Output of a DFT surrogate for known or invented materials (not calculations):

When C3Se2Ta4 in P-3m1, #164 is calculated with ML-r²SCAN, the crystal density is 11 g/cm^3.
We ran ML-r2SCAN+rVV10 on Sc3Hf4N8 in C2/m and found that its crystal density is 8.8 g/cm^3.
We ran ML-r²SCAN on NiPtSi2Zn4 in P-6m2, #187 and found that its crystal density is 8.4 g/cm^3.
We ran ML-r²SCAN on CIn2PtTi3 in Fd-3m, #227 and found that its crystal density is 8.7 g/cm^3.
We ran ML-r²SCAN on ScMgRhIn3 in Pmma and found that its crystal density is 6.9 g/cm^3.
We ran ML-r²SCAN on B2Fe4Ni15Pd8Sn in R3m, #160 and found that its crystal density is 10 g/cm^3.
When AlIn2N2Ti3 in P3m1, #156 is calculated with ML-r²SCAN, the crystal density is 6.1 g/cm^3.
We ran ML-r²SCAN on V5Pb2B8 in P-6m2 and found that its crystal density is 7.6 g/cm^3.
When HN in I4_1md, #109 is calculated with ML-r²SCAN, the crystal density is 1.4 g/cm^3.
We ran ML-r2SCAN+rVV10 on As4Ca3Hg2 in C2/m, #12 and found that its crystal density is 6.2 g/cm^3.
When AlCo2Ni in I4/mmm, #139 is calculated with ML-r2SCAN+rVV10, the crystal density is 7.5 g/cm^3.
When FeInZr3 in Pm-3m, #221 is calculated with ML-r²SCAN, the crystal density is 7.2 g/cm^3.
When Pd2Ru3 in C2/m, #12 is calculated with ML-r²SCAN, the crystal density is 12 g/cm^3.
When In2K2Ru5Sn8 in P-3m1, #164 is calculated with ML-r2SCAN+rVV10, the crystal density is 7.2 g/cm^3.
We ran ML-r²SCAN on Ir5Pt3Rh10Sc18 in Amm2, #38 and found that its crystal density is 9 g/cm^3.
When InLa6Sn2 in P-62m, #189 is calculated with ML-r²SCAN, the crystal density is 6.3 g/cm^3.
When As2Ba2IrO16P2Zr in Pm, #6 is calculated with ML-r²SCAN, the crystal density is 5.0 g/cm^3.
When MgCr2O7 in C2/c is calculated with ML-r2SCAN+U+rVV10, the crystal density is 3.0 g/cm^3.
When AgScSn in P6_3mc, #186 is calculated with ML-r²SCAN, the crystal density is 7.0 g/cm^3.
We ran ML-r²SCAN on FeMg5Sn2 in P-4m2, #115 and found that its crystal density is 4.1 g/cm^3.
We ran ML-r²SCAN on Zn2OS in Pna21 and found that its crystal density is 4.9 g/cm^3.
We ran ML-r²SCAN on MnO56P16V7 in P1, #1 and found that its crystal density is 3.0 g/cm^3.
We ran ML-r²SCAN on Ga2Zn in Fm-3m, #225 and found that its crystal density is 6.3 g/cm^3.
When SrPtAuAl2 in Imm2 is calculated with ML-r²SCAN, the crystal density is 8.6 g/cm^3.